Machine-learning estimates (not simulated directly):

NiAl(110)/wurtzite-type ZnO(10−10) by ML-r²SCAN+rVV10 (remark: this method failed a lab check) -> work of interfacial separation per unit area 1.67 J m-2
FrCsH8N2Cl4 [I41/amd] by ML-HSE06 -> estimated bandgap energy 5.97 eV
Cu3Nd4Sb8(201) surface [P-42m] by ML-r2SCAN -> surface formation energy 0.80 J m-2
amorphous Si0.71W0.15Hf0.14O0.84N0.87 by ML-r2SCAN (remark: a learned potential made the glass) -> zero-frequency dielectric constant 9.5
Ta2PdTe6 [C2/m] by ML-r²SCAN+rVV10 -> estimated bandgap energy 0.00 eV
NiP2 [C2/c], missing Ni atom, in the growth that favours it most by ML-r²SCAN with HSE06 band edges (remark: further charges may be stable) -> defect formation energy with E_F halfway between the VBM and CBM 2.30 eV
Zn2GaPN4 [I-4], Ir on N's site by an ML model of the study of a defect (r²SCAN, against HSE06's band edges) (remark: further charges may be stable) -> mid-gap defect formation energy in the most favourable chemical-potential limit 5.09 eV
GaZn2Ni5 [I4/mmm] by ML-HSE06 -> estimated bandgap energy 0.00 eV
Ni3SiO5 [Pnma], Si and Ni on each other's sites, charge: 0 by ML-r2SCAN -> site-exchange energy for two neighboring atoms 3.73 eV
Fm-3m Co2FeSi(100) on Pa-3 PdAs2(110), fit 2 by ML-r²SCAN+rVV10 (remark: this method failed a lab check) -> interface separation energy 3.29 J m-2
Sn3As2O8(100) surface [P2_1/c] by ML-r2SCAN -> surface formation energy 0.11 J m-2
(Y,Nb)O_x-inserted amorphous SiO2/HfO2 (inserted cations: 75% Y, 25% Nb) by ML-r2SCAN (remark: a learned potential made the glass; this method failed a lab check; the HfO2 is largely crystalline) -> threshold voltage shift ΔV_th -0.284 V